Values estimated by a neural network for known or invented materials (not simulated directly)

Crystal, Symmetry, Case, Functional, Remark, Result
NiN2F2, P-3m1, -, ML-r2SCAN+rVV10, -, energy of zero-point lattice vibrations 72.1 meV atom⁻¹
Zr9AlGa2C12, Fmmm, -, ML-DFT-r2SCAN, -, solar absorptance of an opaque sample 51.3 %
Sn3PPb2O2F11, Imma, -, ML-r2SCAN+rVV10 and r2SCAN, -, electron polaron stabilization energy 190 meV
Dy3Co13Si2, P6/mmm, -, ML-DFT-r2SCAN, "probably metallic, and in good metals electrons carry most of the heat", minimal lattice thermal conductivity (k_min) 0.99 W m-1 K-1
Mg13Pt2, P-1, -, ML-DFT-HSE06, -, predicted band gap including spin-orbit coupling 0.00 eV
Ba4Bi2O, I4mm, Ni on Ba's site, ML-r2SCAN+rVV10 with HSE06 band edges, further charges may be stable, donor level (+/0) below E_c 1.05 eV
Y5Au2Te2, Cmcm, -, ML-DFT-r2SCAN, -, crystal binding energy relative to isolated atoms 4.73 eV atom⁻¹
Sc6As2P3Se, C2/m, -, ML-r2SCAN+rVV10, -, B 98 GPa
ZrGaAl2, P4/mmm, -, ML-DFT-r2SCAN, -, minimum unscreened ħω_p over polarizations 6.80 eV
Sr2CaCdAl2F14, C2/c, -, ML-DFT-HSE06, -, index of refraction (n) 1.451
AlTa3S4, Pm-3m, -, ML-DFT-r2SCAN, -, magnetization M 0.000 μB/atom
Ga4As2O9, Pbam, -, ML-DFT-r2SCAN, -, elastic constant C11 165 GPa
KAlBr4 (potassium tetrabromoaluminate), Pnna, -, ML-r2SCAN+rVV10, -, hole effective mass along the c axis 7.1 m_0
NiAlCrO4, P4122, -, ML-r2SCAN+U+rVV10, -, predicted E_g^dir 3.47 eV
Sc2TaMoO8, Cmmm, -, ML-DFT-r2SCAN, -, Θ_CW -25 K
V2Pd4Ag3, C2/m, -, ML-DFT-r2SCAN, -, "ε″ (interband, 1.25 eV) 38.0"
MnSnClO6, P-31c, -, ML-r2SCAN+U, -, max. phononic bandgap width 85 1/cm
La3YCu2O8, P4mm, -, ML-DFT-r2SCAN, -, m_h* (DOS) 2.93 m_0
InOI, Pmmn, -, ML-r2SCAN+rVV10, -, hole effective mass along the c axis 7.2 m_0
Ca2TePtSe2, P42/m, -, ML-DFT-r2SCAN, -, phonon free energy at 200 K -6.1 meV atom⁻¹
Sc3IrGe3, C2/m, -, ML-DFT-r2SCAN, -, ε′(633 nm) 6.4
NaKNi(CN)4, C2/c, -, ML-DFT-r2SCAN, -, mean atomic volume 17.6 Å3/atom
Si2GeS6, Cmc21, -, ML-DFT-r2SCAN, -, vibrational frequency with the highest IR intensity 501 1/cm
non-crystalline Si23.3Al6.7B5.3O64.7, -, -, ML-r2SCAN with HSE06's shift, a learned potential made the glass; this method failed a lab check, n at 633 nm 1.480